ML-r2SCAN+rVV10 gives a-Ge45Sb27Te28 (remark: a learned potential made the glass) an average atomic coordination of 3.3. ML-r²SCAN gives Ga5Nb2Ta3Ca10O30 [P2_1/m] a P-wave velocity VP of 7.33 km s⁻¹.